Approximate values from a learned model for possibly hypothetical materials.

| formula | symmetry | functional | n |
|---|---|---|---|
| ScSb3Te6 | R-3m | ML-r²SCAN and r²SCAN+rVV10 | 4.6 |
| rubidium gallium telluride (RbGaTe2) | Pmc21 | ML-r²SCAN, of the electrons alone, at long wavelengths | 2.5 |
| zinc vanadium molybdenum oxide (ZnVMoO4) | C2/c | ML-r²SCAN+U and HSE06 | 2.3 |
| LaAlAs2O7 | Im-3 | ML-r2SCAN | 1.9 |
| MgTi(AsO4)2 | C2/m | ML-HSE06 | 1.9 |
| lithium niobium sulfide (Li3NbS4) | I41/amd | ML-r²SCAN and r²SCAN+rVV10 | 2.5 |
| CdMoCS6 | P-421m | ML-r²SCAN, of the electrons alone, at long wavelengths | 2.4 |
| Y2PtO4(CO3) | P-1 | ML-r2SCAN | 2.1 |
| SrTeS3 | Pnma | ML-HSE06 | 2.5 |
| BaAl2C3S7 | Cmce | ML-HSE06 | 2.0 |
| ordered BaTe0.25Se0.75 | Cmmm | ML-r²SCAN and r²SCAN+rVV10 | 2.2 |
| ordered ZnZr0.5Ti0.5O3 | R3m | ML-r²SCANh, of the electrons alone, at long wavelengths | 2.2 |
| KGdHfO4 | Pbcm | ML-r2SCAN | 1.9 |
| BaTiGe3O9 | P21/c | ML-HSE06 | 1.8 |
| ScGaN2 | P212121 | ML-r²SCAN, of the electrons alone, at long wavelengths | 2.5 |
| yttrium scandium aluminum sulfide (Y2ScAlS6) | R3 | ML-HSE06 | 2.5 |